A fitted model's guesses for materials that may not exist.

Ga$_{2}$Ag$_{3}$BSe$_{6}$ [No. 82] was studied in ML-DFT-r2SCAN (remark: without LO-TO splitting), where its top zone-centre optical mode equals 530 cm^-1. Tb3GaO6 [Cmc21] was studied in ML-DFT-r2SCAN (remark: without LO-TO splitting), where its top zone-centre optical mode equals 670 cm^-1.